These calculated values have been blurred a little, so none is exact

| compound | symmetry | case | theory | remark | result |
|---|---|---|---|---|---|
| monoclinic HfO2 | P21/c | Lu_Hf-Sc_Hf pair | approximate HSE06 | the host may rearrange around Lu_Hf–Sc_Hf(+2); the host may rearrange around Lu_Hf–Sc_Hf(+1) | ε(+2/+1) − E_V 0.25 eV |
| alpha-quartz SiO2 | P3221 | one C atom in place of a host Si atom directly beside the C-on-O substitution | approximate HSE06 | - | thermodynamic charge transition level (+1/0) from the valence band 3.03 eV |
| β-Ga2O3 | - | Be on Ga's site next to C on O's site | approximate HSE06 | - | transition level above valence band (+1/-1) 3.55 eV |
| bixbyite In2O3 | - | Si_In-O_i complex | approximate HSE06 | - | thermodynamic +2/+1 level above the valence band 1.01 eV |